Estimated by a model fitted to DFT

ML-estimated HSE06 hybrid DFT gives a F(i)-Be(Si) pair in alpha-quartz silicon dioxide (remark: shallow levels aren't counted) a transition level above valence band (0/-1) of 1.62 eV.
ML-HSE06 hybrid DFT gives an O(i)-V(Ga) pair in beta-gallium(III) oxide (space group C2/m, No. 12) (remark: shallow levels aren't counted) a transition level above valence band (+1/0) of 1.58 eV.
ML-predicted HSE06 hybrid DFT gives an O(i)-Ti(Mo) pair in 2H-molybdenum disulphide (remark: shallow levels aren't counted) a transition level above valence band (-1/-2) of 0.77 eV.
estimated HSE06 hybrid DFT predicts that a Li(Al)-B(Al) pair in α-aluminum oxide (space group R-3c, No. 167) (remark: shallow levels aren't counted) has a transition level above valence band (+1/0) of 0.84 eV.
ML-predicted HSE06 hybrid DFT predicts that a Cu(i)-Sb(Si) pair in diamond cubic silicon (space group Fd-3m, No. 227) (remark: shallow levels aren't counted) has a transition level above valence band (+1/0) of 0.89 eV.
surrogate HSE06 hybrid DFT predicts that Ca on In's site next to interstitial C in bixbyite In2O3 (space group Ia-3) (remark: shallow levels aren't counted) has a transition level above valence band (+3/+1) of 2.36 eV.
estimated HSE06 hybrid DFT predicts that In on Sn's site next to La on Sn's site in α-SnO (space group P4/nmm) (remark: shallow levels aren't counted) has a transition level above valence band (0/-2) of 0.59 eV.
ML-HSE06 hybrid DFT predicts that the complex formed by a vanadium interstitial and a substitutional Al impurity in carbon (space group Fd-3m, No. 227) (remark: shallow levels aren't counted) has a transition level above valence band (+2/+1) of 0.13 eV.